# Learned estimates of DFT results for known or invented materials

Formula  Functional  Remark  Work of separation W_sep [J m⁻²]
P42/mnm TiO2(110) on P4/nmm PrOBr(001)  ML-r2SCAN+rVV10  this method failed a lab check  0.3
Fm-3m NiSi2(111) on Pna21 CdP2(100)  ML-r2SCAN+rVV10  this method failed a lab check  1.0
Lu (0001)/Na3OCl (110)  ML-r2SCAN+rVV10  this method failed a lab check  1.1
I4/mmm Ba2ZrO4(001) on Cmc21 Sr2Nb2O7(010)  ML-r2SCAN+rVV10  this method failed a lab check  0.7
W2B (001)/TiS3 (10-1)  ML-r2SCAN+rVV10  this method failed a lab check  3.7
RbYS2 (10-14)/Pt2Ge (10-10)  ML-r2SCAN+rVV10  this method failed a lab check  1.3
FePd (100)/rhombohedral Al2O3 (01-12)  ML-r2SCAN+rVV10  this method failed a lab check  1.6
AuZn (111)/CoPt (100)  ML-r2SCAN+rVV10  this method failed a lab check  3.5
AgInSe2 (101)/NaH (100)  ML-r2SCAN+rVV10  this method failed a lab check  0.4
Cu (110)/CuInTe2 (110)  ML-r2SCAN+rVV10  this method failed a lab check  1.6
SrMg2Sb2 (10-11)/Ga2AsP (100) [zincblende (110)]  ML-r2SCAN+rVV10  this method failed a lab check  0.5
VB (010)/Te (10-10)  ML-r2SCAN+rVV10  this method failed a lab check  3.3